At the ML-r2SCAN+U level, monoclinic Ca<sub>2</sub>Cr<sub>3</sub>SiRhO<sub>12</sub> (space group P2<sub>1</sub>/c) shows an energy of formation of -2.40 eV per atom. At the ML-r2SCAN+rVV10 level, tetragonal Rb<sub>6</sub>PdH<sub>2</sub> (space group I4/mmm) shows an energy of formation of -0.05 eV per atom. At the ML-r²SCAN level, monoclinic Ta<sub>2</sub>In<sub>3</sub> (space group C2/m) shows an energy of formation of 0.04 eV per atom. At the ML-r2SCAN+rVV10 level, cubic Ga<sub>17</sub>Sb<sub>3</sub>Se<sub>9</sub>S<sub>6</sub> (space group F-43m) shows an energy of formation of -0.58 eV per atom.